Properties predicted by machine learning for real and hypothetical materials (not calculations):

At the ML-r2SCAN+rVV10 with HSE06 band edges level, a trigonal Ge$_2$Sb$_2$Te$_5$ (0001)/hexagonal CaAgP (10$\bar{1}$0) heterostructure shows a VBO (Ge$_2$Sb$_2$Te$_5$ relative to CaAgP) of -0.58 eV.

At the ML-r2SCAN+rVV10 with HSE06 band edges level, Cmcm La3TaO7(100) on C2/m HgCdO2(100) shows a VBO (La$_3$TaO$_7$ relative to HgCdO$_2$) of 0.59 eV.

At the ML-r2SCAN+rVV10 with HSE06 band edges level, a tetragonal BiOI (001)/rhombohedral KLuS$_2$ (10$\bar{1}$1) heterostructure shows a VBO (BiOI relative to KLuS$_2$) of -1.51 eV.

According to ML-r2SCAN+rVV10 with HSE06 band edges, a cubic ZnTe (110)/rhombohedral CuGaO$_2$ (01$\bar{1}$2) heterostructure has a VBO (ZnTe relative to CuGaO$_2$) of 0.80 eV.

According to ML-r2SCAN+rVV10 with HSE06 band edges, an orthorhombic CaPtO$_3$ (010)/tetragonal SnO$_2$ (110) heterostructure has a VBO (CaPtO$_3$ relative to SnO$_2$) of 1.71 eV.

According to ML-r2SCAN+rVV10 with HSE06 band edges, a cubic DyNiSb (110)/cubic ZnGa$_2$O$_4$ (110) heterostructure (remark: 4f levels left out) has a VBO (DyNiSb relative to ZnGa$_2$O$_4$) of 3.68 eV.

At the ML-r2SCAN+rVV10 with HSE06 band edges level, a cubic ZnSe (100)/orthorhombic Sb$_2$S$_3$ (100) heterostructure shows a VBO (ZnSe relative to Sb$_2$S$_3$) of 0.66 eV.

According to ML-r2SCAN+rVV10 with HSE06 band edges, a cubic AlSb (110)/hexagonal AgAlO$_2$ (10$\bar{1}$0) heterostructure has a VBO (AlSb relative to AgAlO$_2$) of 2.03 eV.

According to ML-r2SCAN+rVV10 with HSE06 band edges, a cubic BeSe (110)/rhombohedral La$_4$Ti$_3$O$_{12}$ (10$\bar{1}$4) heterostructure has a VBO (BeSe relative to La$_4$Ti$_3$O$_{12}$) of 2.35 eV.

According to ML-r2SCAN+rVV10 with HSE06 band edges, a rhombohedral KTbS$_2$ (10$\bar{1}$1)/cubic TlCl (110) heterostructure (remark: 4f levels left out) has a VBO (KTbS$_2$ relative to TlCl) of 0.32 eV.

According to ML-r2SCAN+rVV10 with HSE06 band edges, P42/mnm TiO2(100) on P63/mmc MoSe2(0001) has a VBO (TiO$_2$ relative to MoSe$_2$) of -2.69 eV.

According to ML-r2SCAN+rVV10 with HSE06 band edges, Pnma LaInO3(100) on Fm-3m LuN(100) has a VBO (LaInO$_3$ relative to LuN) of -2.67 eV.

At the ML-r2SCAN+rVV10 with HSE06 band edges level, a cubic NbFeSb (100)/cubic SrO (100) heterostructure shows a VBO (NbFeSb relative to SrO) of 2.60 eV.

At the ML-r2SCAN+rVV10 with HSE06 band edges level, R-3 CrBr3(0001) on P63/mmc BN(0001) shows a VBO (CrBr$_3$ relative to BN) of -0.64 eV.

At the ML-r2SCAN+rVV10 with HSE06 band edges level, a cubic BP (110)/rhombohedral Th$_3$N$_4$ (0001) heterostructure shows a VBO (BP relative to Th$_3$N$_4$) of 0.50 eV.

According to ML-r2SCAN+rVV10 with HSE06 band edges, a TiO$_2$ (101) (I4$_1$/amd)/rhombohedral AlF$_3$ (11$\bar{2}$0) heterostructure has a VBO (TiO$_2$ relative to AlF$_3$) of 3.07 eV.